Estimates from a network trained on simulations for materials that may not exist (not simulated directly).

Al3Zn8CrTe12 in P-3m1
functional: ML-r²SCAN+rVV10
estimated band gap: 0.05 eV

Li3P11 in P-1
functional: ML-r²SCANh
estimated band gap: 2.14 eV

ZrTi2NiPd3As4 in Pm
functional: ML-DFT (r2SCAN)
estimated band gap: 0.00 eV

Y16CoSb7O48 in I4/mmm
functional: ML-DFT (r2SCAN)
estimated band gap: 0.69 eV

LaPb2Br5F10 in P321
functional: ML-r²SCAN+rVV10
estimated band gap: 1.66 eV

BiPS4 in Imma
functional: ML-DFT (r2SCAN)
estimated band gap: 1.70 eV

NaTcO4 in I41/a
functional: ML-r²SCAN+rVV10
estimated band gap: 3.16 eV

ScAlNi2Sn2 in R3m
functional: ML-DFT (r2SCAN)
estimated band gap: 0.00 eV